Calculated results with some random noise added

| Crystal | Case | Functional | Remark | Result |
|---|---|---|---|---|
| zinc-blende InP | 1NN complex of the In monovacancy with Sn on the In sublattice | approximate HSE06 | Sn_In–v_In(0) can rearrange into a lower defect; Sn_In–v_In can rearrange into a lower defect; v_In can rearrange into a lower defect | fixed-charge binding energy for Sn_In(+1) + v_In(-1) → Sn_In–v_In(0) 0.38 eV |
| monoclinic HfO2 | Al on Hf's site next to Lu on Hf's site | approximate HSE06 | the host may rearrange around Al_Hf–Lu_Hf(0) | binding energy (positive if they attract) (Al_Hf(0) + Lu_Hf(0) → Al_Hf–Lu_Hf(0)) 1.12 eV |